Learned estimates of DFT results for possibly hypothetical materials (not calculations)

Na2GdYO4 (space group I-4m2); ML-r2SCANh (remark: without LO-TO splitting); highest-frequency Γ mode without LO–TO splitting: 494 1/cm
RuO2 on diamond(110); ML-r2SCAN with HSE06 band edges (remark: this method failed a lab check); electron injection barrier: 3.78 eV
Be₂BiSbTe₂(310) (space group Cmc2₁, No. 36); ML-r2SCAN+rVV10; surface energy γ: 0.47 J m-2
Cs₂Cr₃Se₄ (space group Cm, No. 8), neutral Cr vacancy, Cr-rich limit; ML-r²SCAN; formation energy E_f: 0.69 eV
69GeO₂–31ZrO₂ glass (mol%); ML-r2SCAN+rVV10 (remark: a learned potential made the glass); mass density (ρ): 4.35 g/cm³
CaCdH₂SO₆ (space group P1, No. 1); ML-r2SCAN and HSE06; ε_∞: 2.75
Mn₂Ag₂O₇ (space group Fd3̄m, No. 227), neutral O vacancy, O-rich limit; ML-r²SCAN; formation energy E_f: 0.22 eV
amorphous Si23As23S54; an ML model of a learned potential; mass density (ρ): 2.21 g/cm³
38.9Al₂O₃–47.3SiO₂–9.2B₂O₃–4.6P₂O₅ glass (mol%); ML-r2SCAN with HSE06's shift (remark: a learned potential made the glass; this method failed a lab check); predicted Tauc optical gap: 6.51 eV
Sc2HfTaN4 (space group P2/m); ML-r²SCAN; G: 182 GPa
TiNi3 on Ge(111); ML-r²SCAN; interface energy per unit area: 0.91 J m-2
39.4WO₃–39.4ZnO–14.9SiO₂–6.4In₂O₃ glass (mol%); ML-r2SCAN+rVV10 (remark: a learned potential made the glass); elastic modulus (E): 57 GPa